# Properties predicted by machine learning for materials that may not exist (not calculations)

ML-r2SCAN gives the ZrN/Ge(001) interface an interfacial energy σ of 1.60 J/m^2.

ML-r2SCAN predicts that the V3Rh/3C-SiC(110) interface has an interfacial energy σ of 2.07 J/m^2.

ML-r2SCAN gives the RuZn3/In2AsP(001) interface an interfacial energy σ of 0.77 J/m^2.

ML-r2SCAN predicts that the Y/CdTe(001) interface has an interfacial energy σ of -1.96 J/m^2.